Estimates for ideal, clean interfaces

Cu(111)/Mo$_{2}$N(001) junction by surrogate r2SCAN+rVV10 => work of separation 3.03 J/m²
TiSi(110)/FeF$_{2}$(110) junction by surrogate r2SCAN+rVV10 (remark: this method failed a lab check: work of separation) => work of separation 1.37 J/m²